# Neural-network predictions for possibly hypothetical materials

[ML-r2SCAN meta-GGA] rhombohedral NaBa3RuS6 [R-3c, #167]: E_form = -1.60 eV atom⁻¹
[ML-r2SCAN meta-GGA] Mg4Ga2Al [I4/mmm]: E_form = -0.04 eV atom⁻¹
[ML-r2SCAN meta-GGA] SrNiMg9 [P63/mmc]: E_form = -0.03 eV atom⁻¹
[ML-r2SCAN+U+rVV10] triclinic NiO2F [P-1, #2]: E_form = -0.94 eV atom⁻¹
[ML-r2SCAN meta-GGA] Rb5V12O30 [C2/m]: E_form = -2.58 eV atom⁻¹
[ML-r2SCAN meta-GGA] tetragonal Na2BaSnS4 [I-42m, #121]: E_form = -1.40 eV atom⁻¹
[ML-GGA-PBEsol] tetragonal Mg3Cr3Pd4 [P4/mmm, #123]: E_form = -0.16 eV atom⁻¹
[ML-r2SCAN+rVV10] tetragonal BaLa3Sb2Te2 [P4/mmm, #123]: E_form = -1.75 eV atom⁻¹
[ML-r2SCAN meta-GGA] monoclinic La2Te3O12 [C2/c, #15]: E_form = -1.87 eV atom⁻¹
[ML-r2SCAN meta-GGA] orthorhombic Si2WMo3 [Amm2, #38]: E_form = -0.26 eV atom⁻¹
[ML-r2SCAN meta-GGA] orthorhombic YHf2BN [Cmcm, #63]: E_form = -1.06 eV atom⁻¹
[ML-GGA-PBEsol] tetragonal Ga5InAs [P4/mmm, #123]: E_form = 0.08 eV atom⁻¹